{"formula": "YCuS₂(101) (Pnma) with a ZrSi₂(001) (Cmcm) overlayer, lattice match 2", "xc": "ML-r2SCAN+rVV10 with HSE06 band edges", "remark": "this method failed a lab check", "n-type Schottky barrier height [eV]": 0.88}
{"formula": "SrZrO₃(010) (Pnma) with a TaAs(001) (I4₁md) overlayer", "xc": "ML-r2SCAN+rVV10 with HSE06 band edges", "remark": "this method failed a lab check", "n-type Schottky barrier height [eV]": 1.15}
{"formula": "BaSi₂O₅(100) (Pnma) with a La(100) (Fm3̄m) overlayer", "xc": "ML-r2SCAN+rVV10 with HSE06 band edges", "remark": "this method failed a lab check", "n-type Schottky barrier height [eV]": 0.77}
{"formula": "InGaN₂(010) (Pmc2₁) [wurtzite (10-10)] with an Au(111) (Fm3̄m) overlayer", "xc": "ML-r2SCAN+rVV10 with HSE06 band edges", "remark": "this method failed a lab check", "n-type Schottky barrier height [eV]": 0.40}
{"formula": "ZrS₂(0001) (P3̄m1) with an Ag(111) (Fm3̄m) overlayer", "xc": "ML-r2SCAN+rVV10 with HSE06 band edges", "remark": "this method failed a lab check", "n-type Schottky barrier height [eV]": 0.24}
{"formula": "Pm-3m HfRu(110) on Pnma GdScO3(001)", "xc": "ML-r2SCAN+rVV10 with HSE06 band edges", "remark": "this method failed a lab check; 4f levels left out", "n-type Schottky barrier height [eV]": 2.36}
{"formula": "Nb₂O₅(001) (C2/c) with a Nb₅Si₃(110) (I4/mcm) overlayer", "xc": "ML-r2SCAN+rVV10 with HSE06 band edges", "remark": "this method failed a lab check", "n-type Schottky barrier height [eV]": 0.31}
{"formula": "As₂SO₆(001) (P2₁2₁2) with a Ru(101̄0) (P6₃/mmc) overlayer", "xc": "ML-r2SCAN+rVV10 with HSE06 band edges", "remark": "this method failed a lab check", "n-type Schottky barrier height [eV]": 2.86}
{"formula": "La₂Si₂O₇(011) (P2₁/c) with a BaMoO₃(100) (Pm3̄m) overlayer", "xc": "ML-r2SCAN+rVV10 with HSE06 band edges", "remark": "this method failed a lab check", "n-type Schottky barrier height [eV]": 3.13}
{"formula": "AgGaS₂(110) (I4̄2d) with an Al(100) (Fm3̄m) overlayer, lattice match 4", "xc": "ML-r2SCAN+rVV10 with HSE06 band edges", "remark": "this method failed a lab check", "n-type Schottky barrier height [eV]": 0.55}
{"formula": "Fm-3m NdTe(100) on Fm-3m HfO2(110)", "xc": "ML-r2SCAN+rVV10 with HSE06 band edges", "remark": "this method failed a lab check; 4f levels left out", "n-type Schottky barrier height [eV]": 0.84}
{"formula": "BeTe(100) (F4̄3m) with a TaP(001) (I4₁md) overlayer", "xc": "ML-r2SCAN+rVV10 with HSE06 band edges", "remark": "this method failed a lab check", "n-type Schottky barrier height [eV]": 1.71}
{"formula": "YNiSb(110) (F4̄3m) with a LiZn(100) (Fd3̄m) overlayer", "xc": "ML-r2SCAN+rVV10 with HSE06 band edges", "remark": "this method failed a lab check", "n-type Schottky barrier height [eV]": 0.24}
{"formula": "CuBSe₂(110) (I4̄2d) with a Zr₃Te(110) (I4̄) overlayer", "xc": "ML-r2SCAN+rVV10 with HSE06 band edges", "remark": "this method failed a lab check", "n-type Schottky barrier height [eV]": 1.21}
{"formula": "Ba₃V₂O₈(011̄2) (R3̄m) with a Hf₂Ge(101) (I4/mcm) overlayer", "xc": "ML-r2SCAN+rVV10 with HSE06 band edges", "remark": "this method failed a lab check", "n-type Schottky barrier height [eV]": 0.73}
{"formula": "Fm-3m ThN(100) on R-3m YOF(0001)", "xc": "ML-r2SCAN+rVV10 with HSE06 band edges", "remark": "this method failed a lab check", "n-type Schottky barrier height [eV]": 0.88}
{"formula": "BaCdO₂(010) (C2/m) with a Nb₃Si₂(100) (P4/mbm) overlayer", "xc": "ML-r2SCAN+rVV10 with HSE06 band edges", "remark": "this method failed a lab check", "n-type Schottky barrier height [eV]": 0.01}
{"formula": "P21/c MoO2(10-1) on I-42m Cu2ZnSiTe4(103), fit 3", "xc": "ML-r2SCAN+rVV10 with HSE06 band edges", "remark": "this method failed a lab check", "n-type Schottky barrier height [eV]": 0.75}
{"formula": "As₂S₃(010) (P2₁/c) with a MoN(112̄0) (P6₃mc) overlayer", "xc": "ML-r2SCAN+rVV10 with HSE06 band edges", "remark": "this method failed a lab check", "n-type Schottky barrier height [eV]": 1.44}
{"formula": "Li₂Te(110) (Fm3̄m) with a ScGe₂(010) (Cmcm) overlayer, lattice match 2", "xc": "ML-r2SCAN+rVV10 with HSE06 band edges", "remark": "this method failed a lab check", "n-type Schottky barrier height [eV]": 1.16}
{"formula": "AgInTe₂(001) (I4̄2d) with a Co₂FeAl(100) (Fm3̄m) overlayer", "xc": "ML-r2SCAN+rVV10 with HSE06 band edges", "remark": "this method failed a lab check", "n-type Schottky barrier height [eV]": 0.44}
{"formula": "BaBiO₃(010) (C2/m) with an YSe(100) (Fm3̄m) overlayer", "xc": "ML-r2SCAN+rVV10 with HSE06 band edges", "remark": "this method failed a lab check", "n-type Schottky barrier height [eV]": -0.34}
{"formula": "ZnV₂O₆(201) (C2/m) with a ZrMo₂(111) (Fd3̄m) overlayer", "xc": "ML-r2SCAN+rVV10 with HSE06 band edges", "remark": "this method failed a lab check", "n-type Schottky barrier height [eV]": 0.45}
{"formula": "LaAlO₃(110) (Pm3̄m) with a Ni(100) (Fm3̄m) overlayer", "xc": "ML-r2SCAN+rVV10 with HSE06 band edges", "remark": "this method failed a lab check", "n-type Schottky barrier height [eV]": 1.13}
{"formula": "I41/amd YSi2(103) on Pmc21 AlGaN2(110) [wurtzite (10-10)], fit 2", "xc": "ML-r2SCAN+rVV10 with HSE06 band edges", "remark": "this method failed a lab check", "n-type Schottky barrier height [eV]": 1.60}
{"formula": "Mg₄Nb₂O₉(0001) (P3̄c1) with an Au(111) (Fm3̄m) overlayer", "xc": "ML-r2SCAN+rVV10 with HSE06 band edges", "remark": "this method failed a lab check", "n-type Schottky barrier height [eV]": 3.18}
{"formula": "Ba₅Sb₄(100) (Cmce) with a Mo₃Ge(100) (Pm3̄n) overlayer", "xc": "ML-r2SCAN+rVV10 with HSE06 band edges", "remark": "this method failed a lab check", "n-type Schottky barrier height [eV]": 0.31}
{"formula": "MgO(100) (Fm3̄m) with a ScAl₃(110) (Pm3̄m) overlayer, lattice match 2", "xc": "ML-r2SCAN+rVV10 with HSE06 band edges", "remark": "this method failed a lab check", "n-type Schottky barrier height [eV]": 2.30}
{"formula": "ZnS(110) (F4̄3m) with a MgPd(110) (Pm3̄m) overlayer", "xc": "ML-r2SCAN+rVV10 with HSE06 band edges", "remark": "this method failed a lab check", "n-type Schottky barrier height [eV]": 1.29}
{"formula": "P63/mmc Ti(0001) on Fm-3m BaF2(110)", "xc": "ML-r2SCAN+rVV10 with HSE06 band edges", "remark": "this method failed a lab check", "n-type Schottky barrier height [eV]": 1.54}
{"formula": "CdSe(101̄0) (P6₃mc) with a PtSe₂(0001) (P3̄m1) overlayer", "xc": "ML-r2SCAN+rVV10 with HSE06 band edges", "remark": "this method failed a lab check", "n-type Schottky barrier height [eV]": 0.48}
{"formula": "Fm-3m Ag(111) on Fm-3m SrTe(100)", "xc": "ML-r2SCAN+rVV10 with HSE06 band edges", "remark": "this method failed a lab check", "n-type Schottky barrier height [eV]": 0.65}